Machine-learning estimates, not calculations

The Nb-on-Hf substitution paired with the F interstitial at nearest-neighbour distance in monoclinic HfO2 was studied in estimated HSE06 (remark: shallow levels aren't counted), where its energy of the -1/-2 transition below the conduction band bottom equals 1.01 eV. Within ML-predicted HSE06, an interstitial N atom paired with the Be_Si substitutional defect at nearest-neighbour distance in 4H-SiC [P63mc] (remark: shallow levels aren't counted) is found to have a ε(0/-1) measured down from the conduction band edge of 1.73 eV.